Approximate values from a learned model for materials that may not exist (not calculations)

At the ML-HSE06 level, GeNCl (Cmc21) shows a refractive index of 1.9.
At the ML-r2SCAN+U and HSE06 level, Ba2YCu3F17 (C2/m) shows a refractive index of 1.8.
According to ML-r2SCAN, K2SO3 (P-3) has a refractive index of 1.53.
According to ML-r2SCAN and r2SCAN+rVV10, WGeS4 (P-3m1) has a refractive index of 3.2.
At the ML-HSE06 level, KCa2LiO3 (C2/c) shows a refractive index of 1.7.
At the ML-HSE06 level, BiAuS2 (C2/c) shows a refractive index of 2.9.
According to ML-r2SCAN+U and HSE06, Zn2Fe3PO8 (R-3m) has a refractive index of 2.1.
According to ML-r2SCAN+U and HSE06, CaCoSi2O6 (C2/c) has a refractive index of 1.7.
According to ML-HSE06, LuNb3O9 (C2/m) has a refractive index of 2.2.
At the ML-HSE06 level, LiCl (Fm-3m) shows a refractive index of 1.67.
At the ML-r2SCAN level, Cs2Ra2(CO3)3 (I213) shows a refractive index of 1.63.
According to ML-HSE06, Rb3NaU3S8 (R-3m) has a refractive index of 2.1.
According to ML-HSE06, BaSrMo3O8 (P63mc) has a refractive index of 2.2.
At the ML-r2SCAN, of the electrons alone, at long wavelengths level, Mg2Be3SeTe4 (I-4m2) shows a refractive index of 2.4.
According to ML-HSE06, MgZnHg2S5 (P21/m) has a refractive index of 2.4.
At the ML-r2SCAN level, NaCoHfS3 (P21/m) shows a refractive index of 2.8.
At the ML-r2SCAN level, LaB5O9 (P21/c) shows a refractive index of 1.7.
At the ML-r2SCAN level, Ba3Ca2O10 (Pcca) shows a refractive index of 1.8.
At the ML-r2SCAN and r2SCAN+rVV10 level, RaCa5Te6 (C2/m) shows a refractive index of 2.4.
According to ML-r2SCAN and r2SCAN+rVV10, (H3O)2ZrF6 (C2/c) has a refractive index of 1.51.
According to ML-HSE06, of the electrons alone, at long wavelengths, Ca2Ga2O5 (Pbca) has a refractive index of 1.8.
At the ML-HSE06 level, CaLaMgSbO6 (P21) shows a refractive index of 1.9.
At the ML-r2SCAN+U and HSE06 level, Ba5Sr5Mn2O12 (P-1) shows a refractive index of 1.9.
At the ML-r2SCAN and r2SCAN+rVV10 level, K2ZnTe2 (P42/mcm) shows a refractive index of 2.2.
At the ML-HSE06, of the electrons alone, at long wavelengths level, BaYAlGaAsO8 (Pm) shows a refractive index of 1.9.
According to ML-HSE06, InNiF5 (C2/c) has a refractive index of 1.51.
According to ML-HSE06, Mg2C (Fm-3m) has a refractive index of 2.8.
At the ML-HSE06 level, Rb2CdBr4 (Pnna) shows a refractive index of 1.66.
According to ML-r2SCAN, LiNb3O8 (Ibam) has a refractive index of 2.4.
According to ML-r2SCAN and PBEsol+U, Nd4MnSSe6 (P63mc) has a refractive index of 3.1.
At the ML-HSE06 level, Zn2FeTe2Ru (Pnma) shows a refractive index of 3.8.
According to ML-HSE06, CsGeON (Pca21) has a refractive index of 1.9.